Machine-learning estimates (not simulated directly)

ordered Ba0.25Sr0.75Zn2 (space group P3m1, #156) was studied in ML-r2SCAN, where its B equals 39 GPa. Within ML-r2SCAN, MgIr2Ga (space group P4/mmm) is found to have a first (lowest) plasmon energy of 19.7 eV. Within ML-r2SCAN, La2Ti3Zn10Pd5 (space group C2/m) is found to have a reflectivity at the bottom of the spectral dip of 48.8 %. Within ML-r²SCAN with spin–orbit coupling, K10Rb5Y6Ge12O39F3 (space group P21/m, #11) is found to have a valence-band spin splitting of 0.00 meV.